Surrogate-model predictions

Crystal; Theory; Remark; Work of separation [J/m²]
Nb(111) covered by NbP(103); ML-estimated r²SCAN+rVV10; -; 3.7
Na(110)/KCl(110) stack; ML-estimated r²SCAN+rVV10; this method failed a lab check: a work of adhesion's change between two substrates; 0.3
KPrO₂(10-14) covered by GaP(110); ML-estimated r²SCAN+rVV10; -; 0.6
P42/mnm MoO2(100) on C2/m AlNbO4(20-1); ML-estimated r²SCAN+rVV10; this method failed a lab check: work of separation; 0.8
Pm-3m TbZn(100) on Pmmn RuB2(001); ML-estimated r²SCAN+rVV10; -; 4
InGaO₃(10-12) covered by LaTe(100); ML-estimated r²SCAN+rVV10; this method failed a lab check: work of separation; 2.5
Im-3m Li(100) on P6/mmm SrPd5(11-21); ML-estimated r²SCAN+rVV10; -; 2.4
CuZn(110)/WO₃(010) stack; ML-estimated r²SCAN+rVV10; this method failed a lab check: a work of adhesion's change between two substrates; 0.8
I4/mmm TiAl3(001) on Pm-3m NdZn(100); ML-estimated r²SCAN+rVV10; -; 3
Hf(0001) covered by CaAg(010); ML-estimated r²SCAN+rVV10; -; 1.9
WSe₂(0001) covered by CoF₂(100); ML-estimated r²SCAN+rVV10; -; 0.3
Bi(0001) covered by LaH₂(111); ML-estimated r²SCAN+rVV10; -; 0.9
P6/mmm LaZn5(10-10) on P63/mmc PtSb(10-10); ML-estimated r²SCAN+rVV10; -; 2.5
NaCl(110) covered by Ca₂V₂O₇(001); ML-estimated r²SCAN+rVV10; -; 0.6
SiC₂N₄(111) covered by Hf(0001); ML-estimated r²SCAN+rVV10; this method failed a lab check: work of separation; 2.6
YSF(0001) covered by cubic CuI(111)B; ML-estimated r²SCAN+rVV10; -; 0.4
TaP(103) covered by TbHg(110); ML-estimated r²SCAN+rVV10; -; 2.4
BaSb₂O₆(11-20) covered by WSi₂(101); ML-estimated r²SCAN+rVV10; this method failed a lab check: work of separation; 2.4
SrF₂(111) covered by Au(111); ML-estimated r²SCAN+rVV10; this method failed a lab check: work of separation; 0.5
RbNdS₂(0001) covered by Co₂MnSn(100); ML-estimated r²SCAN+rVV10; this method failed a lab check: work of separation; 0.5
Ba₂ZnAs₂(010) covered by Ir₂P(110); ML-estimated r²SCAN+rVV10; this method failed a lab check: work of separation; 1.5
cubic CdS(110) covered by B₆As(10-11); ML-estimated r²SCAN+rVV10; -; 1.7
I4/mcm TiSb2(112) on Pm-3m LaCd(100); ML-estimated r²SCAN+rVV10; -; 2.4
Cmcm Zr3AlN(010) on P3121 BeF2(10-11); ML-estimated r²SCAN+rVV10; this method failed a lab check: work of separation; 1.3
B(11-20) covered by YAg(110); ML-estimated r²SCAN+rVV10; this method failed a lab check: work of separation; 3.4
TlSe(100) covered by La₂O₂Se(0001); ML-estimated r²SCAN+rVV10; -; 0.4
Ca₂PI(10-14) covered by SnO(001); ML-estimated r²SCAN+rVV10; -; 0.3
P-3m1 Ba5Ta4O15(0001) on F-43m GaN(111)B; ML-estimated r²SCAN+rVV10; -; 1.4
KH(110) covered by Bi₂Te₃(0001); ML-estimated r²SCAN+rVV10; -; 0.3
NbAs₂(20-1) covered by In(001); ML-estimated r²SCAN+rVV10; -; 1.6
LuIr₂(100) covered by NbTe₂(20-1); ML-estimated r²SCAN+rVV10; -; 1.7
KMgF₃(100) covered by LaCu₂(10-11); ML-estimated r²SCAN+rVV10; this method failed a lab check: work of separation; 0.8